Surrogate-model predictions

| Crystal | Functional | Remark | Work of separation [J/m²] |
|---|---|---|---|
| Mo₂GaC(0001) (P6₃/mmc) deposited on TbHg(110) (Pm3̄m) | ML-r2SCAN+rVV10 | - | 3.44 |
| P-6m2 NbN(10-10) on P63/mmc Hf3Al3C5(0001) | ML-r2SCAN+rVV10 | - | 3.51 |
| Be(0001) (P6₃/mmc) deposited on GaO₂H(100) (Pnma) | ML-r2SCAN+rVV10 | this method failed a lab check: work of separation | 0.45 |
| Ga(010) coating on LaAlO₃(101̄4) | ML-r2SCAN+rVV10 | this method failed a lab check: a work of adhesion's change between two substrates | 1.11 |
| Fm-3m TbAs(100) on Fm-3m ThN(100) | ML-r2SCAN+rVV10 | - | 1.45 |
| CaF₂(110) (Fm3̄m) deposited on InGaSb₂(100) (P4̄m2) [zincblende (110)] | ML-r2SCAN+rVV10 | - | 0.3 |
| TiGa₃(001) (I4/mmm) deposited on Gd₂BiO₂(101) (I4/mmm) | ML-r2SCAN+rVV10 | - | 1.68 |
| Fm-3m GdSb(100) on Pnnm CaBr2(100) | ML-r2SCAN+rVV10 | this method failed a lab check: work of separation | 0.63 |